Values estimated by a neural network for materials that may not exist:

Within ML-r²SCAN+D3, amorphous Ge40Si23S37 (remark: a learned potential made the glass) is found to have a formation energy of -0.17 eV/atom.
Within ML-r²SCAN, amorphous Ta0.52La0.26Si0.22O1.065N0.71 (remark: a learned potential made the glass) is found to have a formation energy of -2.34 eV/atom.
Within ML-r²SCAN+D3, amorphous Ge39Si16Te45 (remark: a learned potential made the glass) is found to have a formation energy of 0.08 eV/atom.
amorphous Si67Ti18Ta15 oxynitride with 12% N was studied in ML-r²SCAN (remark: a learned potential made the glass), where its formation energy equals -2.67 eV/atom.
amorphous 30.6Al2O3–61.1SiO2–8.3Y2O3 (mol%) was studied in ML-r²SCAN (remark: a learned potential made the glass), where its formation energy equals -3.11 eV/atom.
Within ML-r²SCAN, amorphous 29.5Y2O3–22.1Ta2O5–36.1SiO2–12.3Al2O3 (mol%) (remark: a learned potential made the glass) is found to have a formation energy of -3.28 eV/atom.
Within ML-r²SCAN, amorphous Si0.66Sr0.24Ti0.06Ta0.04O1.229N0.367 (remark: a learned potential made the glass) is found to have a formation energy of -2.57 eV/atom.
Within ML-r²SCAN, amorphous Sb79Sc17Al4 oxide (remark: a learned potential made the glass) is found to have a formation energy of -2.08 eV/atom.
Within ML-r²SCAN+D3, amorphous Si46Sb14S40 (remark: a learned potential made the glass) is found to have a formation energy of -0.28 eV/atom.
amorphous 44.9La2O3–43.5SiO2–11.6TiO2 (mol%) was studied in ML-r²SCAN (remark: a learned potential made the glass), where its formation energy equals -3.47 eV/atom.
amorphous Sb75Ta25 oxide was studied in ML-r²SCAN (remark: a learned potential made the glass), where its formation energy equals -2.01 eV/atom.
Within ML-r²SCAN, amorphous Al43Sb42La15 oxynitride with 21% N (remark: a learned potential made the glass) is found to have a formation energy of -2.23 eV/atom.
Within ML-r²SCAN+D3, amorphous Si19Ge11Se70 (remark: a learned potential made the glass) is found to have a formation energy of -0.29 eV/atom.
Within ML-r²SCAN+D3, amorphous Ge10Si10Te47Se33 (remark: a learned potential made the glass) is found to have a formation energy of -0.07 eV/atom.
amorphous Si58Y42 oxynitride with 29% N was studied in ML-r²SCAN (remark: a learned potential made the glass), where its formation energy equals -2.72 eV/atom.
amorphous Ge38Sb6Te56 was studied in ML-r²SCAN+D3 (remark: a learned potential made the glass), where its formation energy equals 0.04 eV/atom.
Within ML-r²SCAN, amorphous Ta0.51Ga0.29La0.2O1.723N0.191 (remark: a learned potential made the glass) is found to have a formation energy of -2.76 eV/atom.
amorphous Al0.56Si0.44O1.251N0.313 was studied in ML-r²SCAN (remark: a learned potential made the glass), where its formation energy equals -2.59 eV/atom.
Within ML-r²SCAN+D3, amorphous Sb13Si8S71Te8 (remark: a learned potential made the glass) is found to have a formation energy of -0.15 eV/atom.
amorphous Si87Ta13 oxynitride with 32% N was studied in ML-r²SCAN (remark: a learned potential made the glass), where its formation energy equals -2.20 eV/atom.
Within ML-r²SCAN, amorphous Si0.51Al0.49O0.877N0.585 (remark: a learned potential made the glass) is found to have a formation energy of -2.19 eV/atom.
amorphous 56SiO2–44TiO2 (mol%) was studied in ML-r²SCAN (remark: a learned potential made the glass), where its formation energy equals -2.94 eV/atom.
Within ML-r²SCAN, amorphous Al59Si27Y14 oxide (remark: a learned potential made the glass) is found to have a formation energy of -3.17 eV/atom.
amorphous Al13Ge7S80 was studied in ML-r²SCAN+D3 (remark: a learned potential made the glass), where its formation energy equals -0.30 eV/atom.